Estimates for ideal, clean interfaces

According to surrogate r2SCAN+rVV10, the Nb (110)/Cu3TaTe4 (100) interface (remark: this method failed a lab check: work of separation) has a work of separation of 1.56 J/m².
At the surrogate r2SCAN+rVV10 level, the TaSi2 (0001)/CuNbO3 (021) interface (remark: this method failed a lab check: work of separation) shows a work of separation of 1.89 J/m².
According to surrogate r2SCAN+rVV10, the fcc Co (110)/LaGa2 (10-11) interface has a work of separation of 2.92 J/m².
At the surrogate r2SCAN+rVV10 level, the CaZrO3 (100)/AgScO2 (0001) interface shows a work of separation of 0.94 J/m².
At the surrogate r2SCAN+rVV10 level, the ZnO (11-20)/SrMoO4 (001) interface shows a work of separation of 1.21 J/m².
According to surrogate r2SCAN+rVV10, the TaSi2 (0001)/Pt2Si (101) interface has a work of separation of 3.6 J/m².
At the surrogate r2SCAN+rVV10 level, the Bi2Al4O9 (100)/SrSnO3 (001) interface shows a work of separation of 0.76 J/m².
At the surrogate r2SCAN+rVV10 level, the Pt2Ge (11-21)/ScAl3 (111) interface shows a work of separation of 3.43 J/m².
At the surrogate r2SCAN+rVV10 level, the Ni (001)/TaN (110) (rock salt structure) interface (remark: this method has passed no lab check, and failed one on pairs that react) shows a work of separation of 4.03 J/m².
According to surrogate r2SCAN+rVV10, Fm-3m InTe(100) on Fd-3m PrMg2(111) has a work of separation of 1.9 J/m².
At the surrogate r2SCAN+rVV10 level, the Pm (0001)/LaOF (101) interface (remark: this method failed a lab check: work of separation) shows a work of separation of 1.17 J/m².
According to surrogate r2SCAN+rVV10, the TiRe (100)/MoP2 (010) interface has a work of separation of 4.69 J/m².
According to surrogate r2SCAN+rVV10, the hexagonal CdSe (10-10)/Ag2GeS3 (100) interface has a work of separation of 0.37 J/m².
At the surrogate r2SCAN+rVV10 level, the Ag3Sn (100)/ZnCl2 (100) interface (remark: this method failed a lab check: work of separation) shows a work of separation of 0.62 J/m².
According to surrogate r2SCAN+rVV10, Pd(001) on Hf-ended HfB2(0001) (aluminium diboride structure) (remark: this method has passed no lab check, and failed one on pairs that react) has a work of separation of 5.95 J/m².
At the surrogate r2SCAN+rVV10 level, the LaNi2 (100)/WN (0001) interface shows a work of separation of 4.13 J/m².
According to surrogate r2SCAN+rVV10, the ScPt3 (110)/SrPd2 (111) interface has a work of separation of 2.74 J/m².
According to surrogate r2SCAN+rVV10, the WSi2 (001)/Ag (110) interface has a work of separation of 2.26 J/m².
According to surrogate r2SCAN+rVV10, the Sr2Ru3O10 (100)/Nb4AlC3 (0001) interface has a work of separation of 3.79 J/m².
According to surrogate r2SCAN+rVV10, the Ir (100)/YB4 (100) interface has a work of separation of 3.85 J/m².
According to surrogate r2SCAN+rVV10, the BaF2 (111)/BaCu2O2 (100) interface has a work of separation of 0.56 J/m².
At the surrogate r2SCAN+rVV10 level, the YCu5 (11-21)/Sb2TeSe2 (0001) interface (remark: this method failed a lab check: work of separation) shows a work of separation of 1.49 J/m².
According to surrogate r2SCAN+rVV10, the Zr2Ni (101)/NiTe2 (0001) interface has a work of separation of 2.68 J/m².
According to surrogate r2SCAN+rVV10, the Ta (100)/FeF2 (101) interface (remark: this method failed a lab check: work of separation) has a work of separation of 2.59 J/m².